GdSrGa3 (space group Pm-3m) by ML-r2SCAN+rVV10 -> bulk elastic modulus 54 GPa
bilayer Mg(OH)2 by ML-r2SCAN+rVV10 (remark: this method failed a lab check) -> separation work 0.553 J m-2
a-YTaO4 deposited on MoS2 monolayer by ML-r2SCAN with hybrid band edges (remark: a learned potential made the glass; this method failed a lab check) -> CBO (insulator minus the semiconductor) 2.20 eV
ZnCu2SiSe2S2 (space group C2, #5), N-for-S substitution by ML-r2SCAN with HSE06 band edges (remark: further charges may be stable) -> acceptor level (0/−) above Ev 0.51 eV
Mo (space group Im-3m), dilute Hf solute by ML-DFT (r2SCAN) -> heat of solution ΔH_sol from the pure element -0.46 eV
SiO2-SrO-Ta2O5 glass (molar ratio 45.3:38.4:16.3) by ML-hybrid DFT (HSE06) (remark: a learned potential made the glass) -> predicted band gap including tail states 5.16 eV
FeBO3 (space group Pnma) by ML-r2SCAN+U (remark: without LO-TO splitting) -> highest-frequency Γ mode without LO–TO splitting 1315 cm^-1
TiMnO4 (space group P42/m, #84) by ML-DFT (r2SCAN) -> bulk elastic modulus 147 GPa
La2Ni3 on 3C-SiC(110) by ML-DFT (r2SCAN) -> interfacial energy 1.26 J m-2
Co3FeCr4Sc8Ge8C4 (space group Amm2, #38) by ML-DFT (r2SCAN) -> formation energy from the elements -0.56 eV per atom
L10 MnPt (001)/rhombohedral RbLuSe2 (10-14) by ML-r2SCAN+rVV10 (remark: this method failed a lab check) -> interface separation energy 1.16 J m-2
bcc W (110)/monoclinic As2Se3 (010) by ML-r2SCAN+rVV10 with HSE06 band edges (remark: this method failed a lab check) -> electron injection barrier 1.31 eV